Machine-learning estimates (not calculations).

When HfZn2 on O-terminated diamond(110) is calculated with ML-r2SCAN meta-GGA, the interface energy per unit area is -2.98 J/m2.
When a largely disordered MgZn gate on amorphous Al2O3 is calculated with ML-r2SCAN meta-GGA (remark: a learned potential made the glass; this method failed a lab check), the EWF is 3.46 eV.
When the interface of In0.125Ga0.875As0.1875Sb0.8125 with Ga0.3125Al0.6875Sb, strained to InP (001) is calculated with ML-HSE06 + SOC (remark: this method failed a lab check), the Ev(In0.125Ga0.875As0.1875Sb0.8125) - Ev(Al0.6875Ga0.3125Sb) is 0.20 eV.
When the interface of β-In0.25Al0.75GaO3 with β-Ga0.5Al1.5O3, strained to β-Al0.75In0.5Ga0.75O3 (001) is calculated with an ML model of a dielectric-dependent hybrid + SOC (remark: this method failed a lab check), the Ec(β-Al1.5Ga0.5O3) - Ec(β-Al0.75In0.25GaO3) is 0.75 eV.
We ran ML-r2SCAN and r2SCAN+rVV10 on ordered Ga2Te1.5S1.5 (#2) and found that its static dielectric constant is 10.5.
We ran ML-r2SCAN+rVV10 on amorphous Ta56Zr27Al14Ba3 oxide (remark: a learned potential made the glass) and found that its Young's modulus is 103 GPa.
When Sn2Pt (I4/mmm) is calculated with ML-r2SCAN, quasi-harmonic to first order, the average linear CTE at 300 K (r2SCAN) is 15.2 10⁻⁶/K.
When a chromium-on-carbon antisite in C9H7CrNO3 (#2) (in the growth that favours it most) is calculated with ML-r2SCAN with HSE06 band edges (remark: further charges may be stable), the defect formation energy E^f for a mid-gap Fermi level is 3.92 eV.
When amorphous Sb48La31Al21 oxide is calculated with an ML model of a learned potential, the specific mass is 4.91 g cm⁻³.
When Li6Sc42BiAs7S24 (#47) is calculated with ML-r2SCAN+rVV10, the plasma frequency is 2.13 eV.
When C12H6P2O4Pb (#31) is calculated with ML-r2SCAN+rVV10, the conduction-band effective mass is 3.0 mₑ.
We ran ML-r2SCAN meta-GGA on PtRuCuGe (#12) and found that its plasma frequency is 4.47 eV.
When ScMg4Pd4GeSb3 (#160) is calculated with ML-DFT (PBEsol), the bulk elastic modulus is 94 GPa.
We ran ML-r2SCAN+rVV10 on CsLaZnSe3 (Cmcm) and found that its estimated bandgap energy is 2.64 eV.
When SiO2–TiO2–CaO glass (48 mol% SiO2, 34 mol% TiO2, 18 mol% CaO) is calculated with ML-r2SCAN meta-GGA (remark: a learned potential made the glass), the static dielectric constant ε0 is 10.1.
We ran ML-HSE06 on a learned potential's paths on O migration by the vacancy mechanism in Sr2ZrTiO6 (Fm-3m) (charge: -2, path: the easiest) and found that its migration energy is 0.54 eV.
We ran ML-r2SCAN meta-GGA on Ti10Ga3Sb3 (#189) and found that its shear modulus is 64 GPa.
We ran ML-HSE06 + SOC on the interface of Zn0.875Mg0.125O with Zn0.75Cd0.25O, strained to Cd0.24Zn0.76O (10−10) (remark: this method failed a lab check) and found that its Ec(Cd0.25Zn0.75O) - Ec(Mg0.125Zn0.875O) is -0.61 eV.
We ran ML-r2SCAN meta-GGA on amorphous W37Zn36N27 (remark: a learned potential made the glass) and found that its energy of formation from the elements is 0.12 eV atom⁻¹.
When SrPt2ZnIn (P4/nmm) is calculated with ML-r2SCAN meta-GGA, the plasma frequency is 4.66 eV.
We ran ML-r2SCAN meta-GGA on an Au3Ag gate on amorphous ZrO2 (remark: a learned potential made the glass) and found that its work of adhesion Wad for rigid separation is 0.57 J/m2.
We ran ML-r2SCAN meta-GGA on the (301) surface plane of Ta2Au (#140) and found that its vacuum work function is 4.25 eV.
When La3Sn7 on top of H-terminated diamond(111) is calculated with ML-r2SCAN with HSE06 band edges (remark: this method failed a lab check), the Schottky barrier Φn is 4.18 eV.
We ran ML-r2SCAN+rVV10 on orthorhombic Cs2Se3(110) grown on rock-salt LiI(100) (remark: this method failed a lab check) and found that its ideal work of separation is 0.21 J/m2.